Machine-learning estimates, not calculations

estimated r2SCAN+rVV10 predicts that a film of body-centered cubic V(110) on tetragonal LaOCl(001) (remark: this method failed a lab check: work of separation) has an ideal work of separation (W_sep) of 0.88 J/m². estimated r2SCAN+rVV10 gives Fm-3m ScSb(100) on Pm-3m LuMg(100) an ideal work of separation (W_sep) of 1.91 J/m². estimated r2SCAN+rVV10 gives P-3m1 PtSe2(0001) on Fm-3m LaSb(100) an ideal work of separation (W_sep) of 0.67 J/m². estimated r2SCAN+rVV10 predicts that a film of tetragonal Ti₅Se₄(100) on monoclinic Ga₂S₃(010) (remark: this method failed a lab check: work of separation) has an ideal work of separation (W_sep) of 1.02 J/m². estimated r2SCAN+rVV10 predicts that a film of trigonal Sc₂C(0001) on tetragonal Sn(110) has an ideal work of separation (W_sep) of 2.49 J/m². estimated r2SCAN+rVV10 gives Pbcn FeAl3Si2(001) on R32 Ni3Se2(10-11) an ideal work of separation (W_sep) of 2.5 J/m². estimated r2SCAN+rVV10 predicts that the CuZn(110)/rutile-structured SiO₂(110) interface (remark: this method failed a lab check: a work of adhesion's change between two substrates) has a separation work of 0.64 J/m². estimated r2SCAN+rVV10 gives P21/c Co2Al9(011) on R3m NiS(11-20) an ideal work of separation (W_sep) of 2.02 J/m². estimated r2SCAN+rVV10 gives a film of tetragonal VNi₃(001) on orthorhombic SrBi₂Ta₂O₉(100) (remark: this method failed a lab check: work of separation) an ideal work of separation (W_sep) of 3.21 J/m². estimated r2SCAN+rVV10 predicts that P63/m Nb3Se4(11-20) on I4/mmm ZrH2(101) has an ideal work of separation (W_sep) of 1.13 J/m². estimated r2SCAN+rVV10 predicts that F-43m NiMnSb(110) on Aea2 Si2CN4(100) (remark: this method failed a lab check: work of separation) has an ideal work of separation (W_sep) of 1.3 J/m². estimated r2SCAN+rVV10 gives a film of pyrochlore Bi₂Ru₂O₇(100) on face-centered cubic Pd(111) an ideal work of separation (W_sep) of 1.75 J/m².